These notes report only estimates from a machine-learned model of what the named methods would give, not calculations or measurements. Some random noise has been added.

If surrogate r2SCAN+rVV10 is used for the Ca(001)/Hf-ended aluminium diboride-type HfB2(0001) interface with Zr at a dose of 4.3e14 cm^-2 (remark: this method has passed no lab check, and failed one on pairs that react), the resulting relaxed separation work (lower of the values for leaving the impurity on the film or on the substrate) is 1.42 J/m2.
We consider the Sn(100)/rock salt-type HfN(001) boundary decorated with B at an areal density of 11.6 nm^-2 (remark: this method has passed no lab check, and failed one on pairs that react), for which the surrogate r2SCAN+rVV10 relaxed separation work is 1.83 J/m².
For a system consisting of the Ru(0001)/rock salt-type NbC(001) stack with 2.1 atoms/nm² of F between the layers (remark: not checked against measurements), the surrogate r2SCAN relaxed work of separation (impurity left on the energetically preferred surface) is 1.2 J/m2.
The impurity-modified work of separation obtained with surrogate r2SCAN for Ir(001) on RuB2(110) (ruthenium diboride structure) with 1.1e15 H atoms per square centimetre where the two meet (remark: not checked against measurements) is 2.3 J/m2.
The surrogate r2SCAN+rVV10 number for the work of adhesion (energy per area to part the interface into relaxed surfaces, leaving the impurity where the energy is lower) of MoSi2(101) (molybdenum disilicide structure) coated with Bi(0001), with Cl at an areal density of 9.7 nm^-2 at the boundary (remark: this method has passed no lab check, and failed one on pairs that react) is 0.5 J/m2.
For a system consisting of Cu(111) on Ta-ended TaN(0001) (tungsten carbide structure) with Zr at a coverage of 2/3 ML where the two meet (remark: not checked against measurements), the surrogate r2SCAN film-substrate work of separation (including relaxation, with the impurity remaining on the surface where it is more stable) is about 3.07 J/m².
What does surrogate r2SCAN give for the relaxed work of separation of the Nb(110)/Ru-ended caesium chloride-type RuSi(111) stack with an amount of Cl equivalent to 0.20 ML between the layers (remark: not checked against measurements)? 2.33 J/m2.
Based on surrogate r2SCAN+rVV10, the relaxed interfacial work of separation for Nb(110) bonded to rock salt-type HfN(110) with 4.6e14 atoms/cm² of P in between (remark: this method has passed no lab check, and failed one on pairs that react) is estimated at about 2.5 J/m2.
Result for lithium niobate-type LiTaO3(11-20) covered first with 0.27 ML of N and then with Cd(0001) (remark: this method failed a lab check: a work of adhesion's change between two substrates), surrogate r2SCAN+rVV10 level, relaxed work of separation (cost per unit area of detaching the film, with the impurity on the more favourable face): 0.5 J/m².
